Learned estimates of DFT results (not calculations):

## Ca8P5H in I-4, no. 82
ML-r2SCAN+rVV10 results
mean electron effective mass: 2.21 m_e

## BaMnCdSnF8 in C2, no. 5
ML-r2SCAN+rVV10 results
mean electron effective mass: 0.84 m_e

## Ba2Ca3Sb4 in P2_1/c, no. 14
ML-r2SCAN+rVV10 results
mean electron effective mass: 1.07 m_e

## VZrSe3 in Pccn, no. 56
ML-r2SCAN+rVV10 results
mean electron effective mass: 1.19 m_e